Formula	Theory	Remark	ΔE$_{form}$ [eV/atom]
amorphous Si35Al31P22B12 oxide	ML-r2SCAN+rVV10	a learned potential made the glass	-2.84
amorphous Te$_{0.46}$Al$_{0.32}$Sb$_{0.22}$	ML-r2SCAN+rVV10	a learned potential made the glass	-0.26
amorphous Te$_{0.61}$Zr$_{0.23}$Hf$_{0.11}$Bi$_{0.05}$O$_{1.98}$	ML-r2SCAN+rVV10	a learned potential made the glass	-1.98
amorphous Co80Ba20	ML-r2SCAN	a learned potential made the glass	0.13
amorphous Ge34Ga5Se61	ML-r2SCAN+rVV10	a learned potential made the glass	-0.23
amorphous Ta$_{0.49}$La$_{0.32}$Zr$_{0.19}$O$_{2.08}$	ML-r2SCAN+rVV10	a learned potential made the glass	-3.43
amorphous Si$_{0.49}$Na$_{0.3}$Ti$_{0.21}$O$_{1.55}$	ML-r2SCAN+rVV10	a learned potential made the glass	-2.92
amorphous Te$_{0.61}$Sb$_{0.22}$Si$_{0.17}$	ML-r2SCAN+rVV10	a learned potential made the glass	0.02
amorphous Hf42Zr42La9Al7 oxide	ML-r2SCAN+rVV10	a learned potential made the glass	-3.68
Fe$_{0.71}$B$_{0.19}$Y$_{0.1}$ glass	ML-r2SCAN	a learned potential made the glass	0.03
amorphous Sn69In19Ga12 oxide	ML-r2SCAN+rVV10	a learned potential made the glass	-1.78
amorphous Hf$_{0.46}$Al$_{0.32}$Mg$_{0.22}$O$_{1.62}$	ML-r2SCAN+rVV10	a learned potential made the glass	-3.44
amorphous In$_{0.7}$Ge$_{0.22}$Al$_{0.05}$Hf$_{0.03}$O$_{1.62}$	ML-r2SCAN+rVV10	a learned potential made the glass	-1.91
amorphous Ba29Te71	ML-r2SCAN+rVV10	a learned potential made the glass	-0.81
amorphous Si65Al24N11 oxynitride with 38% N	ML-r2SCAN+rVV10	a learned potential made the glass	-2.12
amorphous Zn$_{0.43}$Sn$_{0.38}$Ga$_{0.12}$In$_{0.07}$O$_{1.48}$	ML-r2SCAN+rVV10	a learned potential made the glass	-1.72
amorphous boron-carbon-hydrogen (29 at.% B, 61 at.% C and 10 at.% H, mass density 2.823 g cm⁻³)	ML-r2SCAN+rVV10	a learned potential made the glass	0.47
amorphous Co37Fe36B14Ta13	ML-r2SCAN	a learned potential made the glass	0.02
amorphous Ca$_{0.67}$Al$_{0.26}$Zn$_{0.07}$O$_{1.13}$	ML-r2SCAN+rVV10	a learned potential made the glass	-3.08
amorphous boron-carbon-hydrogen (36 at.% B, 46 at.% C and 18 at.% H, mass density 2.522 g cm⁻³)	ML-r2SCAN+rVV10	a learned potential made the glass	0.36
amorphous Hf$_{0.67}$Ti$_{0.33}$O$_{2}$	ML-r2SCAN+rVV10	a learned potential made the glass	-3.60
amorphous As$_{0.55}$Ge$_{0.28}$Se$_{0.17}$	ML-r2SCAN+rVV10	a learned potential made the glass	0.04
amorphous As4Te76Se20	ML-r2SCAN+rVV10	a learned potential made the glass	0.11
amorphous Hf74Ga14La12 oxynitride with 20% N	ML-r2SCAN+rVV10	a learned potential made the glass	-3.13